1. film of a-Hf0.8Ho0.2O1.16N0.5 on 4H-SiC: ML-r2SCAN with hybrid band edges (remark: a learned potential made the glass; this method failed a lab check; 4f levels left out) ΔE_c (Hf0.8Ho0.2O1.16N0.5 minus 4H-SiC) 0.11 eV
2. Ba2Sr3As4 (P2_1/c), N atom occupying an As lattice site: ML-HSE06 (remark: further charges may be stable) (0/1-) CTL above the VBM 1.16 eV
3. Ag3Au4 (I4/mmm): ML-r2SCAN shear elastic modulus 25.4 GPa
4. Sc15In10Ge18 (R-3): ML-r2SCAN estimated E_gap 0.00 eV
5. (0001) AlCd3 surface (P6_3/mmc): ML-r2SCAN+rVV10 E_vac − E_F 4.15 eV
6. nickel containing dissolved phosphorus at 650 kelvin: ML-r2SCAN Gibbs free energy of grain boundary segregation -1.03 eV
7. MgZr8 (I4/mmm), neutral Zr vacancy defect, zirconium-rich environment: ML-r2SCAN formation energy E_f 1.83 eV
8. Y2GaWO6 (P21/c): ML-r2SCAN+U and HSE06 static k value 17.8
9. CaS(100)/trigonal SiO2(01-11) heterointerface: ML-r2SCAN+rVV10 with HSE06 band edges valence band offset ΔE_v (positive if lower in SiO2) 2.57 eV
10. CsCa2Pt8 (Cm): ML-r2SCAN formation energy from the elements -0.58 eV/atom
11. CuZnW2O8 (P1): ML-r2SCAN electron effective mass m* 10.3 m₀
12. gamma-Ni2Zn11: ML-r2SCAN estimated E_gap 0.00 eV
13. Ti5Ge3 deposited on CdTe(110): ML-r2SCAN specific interfacial energy 0.84 J m⁻²
14. Hf3Ta16Mo16W21 (I4/mmm): ML-r2SCAN room-temperature resistivity 7.1 micro-ohm cm
15. amorphous silicon aluminum oxide (Si0.97Al0.03O1.985): ML-r2SCAN (remark: a learned potential made the glass) form. energy -2.92 eV/atom
16. (10-10) Au3Hg surface (P6_3/mmc): ML-r2SCAN surface energy 0.58 J m⁻²
17. NbIr deposited on GaSb(100): ML-r2SCAN with HSE06 band edges (remark: this method failed a lab check) electron injection barrier 0.38 eV
18. Sr3Al2As4 (C2/c), Te atom occupying an As lattice site: ML-HSE06 (remark: further charges may be stable) (0/1-) CTL above the VBM 1.78 eV
19. Sc4FeIn3 (P4/mmm): ML-r2SCAN Drude plasma frequency 3.53 eV
20. two-layer Bi2O3: ML-r2SCAN+rVV10 (remark: this method failed a lab check) ideal work of separation 0.414 J m⁻²
21. BeMo3Se4 (P1): ML-r2SCAN electron effective mass m* 1.55 m₀
22. K10CoSe2NO4 (P2_1/m): ML-r2SCAN+rVV10 estimated E_gap 0.76 eV
23. NaPd2PtGeSi (Imm2): ML-r2SCAN estimated E_gap 0.00 eV
24. Ca6Sn2PF (Fm-3m), for T = 300 K: ML-r2SCAN isotopically pure lattice thermal conductivity 2.35 W/(m·K)